ML-r2SCAN gives Ti₅Mn₁₄Cr₇Ni₇N₁₁ (space group Pm, monoclinic) a calculated density of 6.7 g/cm³. ML-r2SCAN+rVV10 predicts that Rb₃HfIn₅Br₆Cl₁₂ (space group Cmc2₁, orthorhombic) has a calculated density of 3.7 g/cm³.